Surrogate-model predictions

[estimated DFT-HSE06] monoclinic HfO2 (P21/c), Cu_Hf-W_Hf (remark: shallow levels aren't counted): (2-/3-) triple acceptor level above the valence band = 4.29 eV